Estimated by a model fitted to DFT

Task: estimate the surrogate hybrid DFT (HSE06) result for a complex of a lithium atom occupying a magnesium lattice site and a strontium atom occupying a magnesium lattice site (Li_Mg–Sr_Mg) in rock-salt MgO (remark: shallow levels aren't counted).
Answer: (2+/+) level relative to the valence band maximum 0.01 eV

Q: What does estimated hybrid DFT (HSE06) give for In on Sn's site next to Nb on Sn's site in α-SnO in P4/nmm?
A: The complex binding energy (In_Sn (q = -1) + Nb_Sn (q = +1) -> (In_Sn-Nb_Sn) (q = 0), positive = bound) is 0.27 eV.

Q: What does estimated hybrid DFT (HSE06) give for Ag on Hf's site next to a vacancy of Hf in monoclinic HfO2 in P21/c (remark: shallow levels aren't counted)?
A: The (5−/6−) level relative to the valence band maximum is 2.8 eV.

Q: What does ML-predicted hybrid DFT (HSE06) give for a complex of a calcium atom occupying a silicon lattice site and the carbon interstitial (Ca_Si–C_i) in β-Si3N4?
A: The complex binding energy (neutral defects, positive = bound) is 3.75 eV.

Q: What does estimated hybrid DFT (HSE06) give for a complex of a carbon atom occupying a gallium lattice site and the cobalt interstitial (C_Ga–Co_i) in beta-Ga2O3 (remark: shallow levels aren't counted)?
A: The (2+/0) level's depth below the conduction band minimum is 0.39 eV.

Task: estimate the ML-predicted hybrid DFT (HSE06) result for a complex of a boron atom occupying a carbon lattice site and an oxygen atom occupying a silicon lattice site (B_C–O_Si) in 4H-SiC.
Answer: complex binding energy (B_C (q = -1) + O_Si (q = +2) -> (B_C-O_Si) (q = +1), positive = bound) 2.93 eV

Q: What does ML-estimated hybrid DFT (HSE06) give for Cu on Ga's site next to N on Sb's site in zinc-blende GaSb in F-43m?
A: The complex binding energy (Cu_Ga (q = -2) + N_Sb (q = 0) -> (Cu_Ga-N_Sb) (q = -2), positive = bound) is 0.24 eV.

Task: estimate the ML-hybrid DFT (HSE06) result for a complex of a substitutional gold impurity and a substitutional silicon impurity (Au_Ge–Si_Ge) in α-Ge (remark: shallow levels aren't counted).
Answer: (−/2−) level relative to the valence band maximum 0.69 eV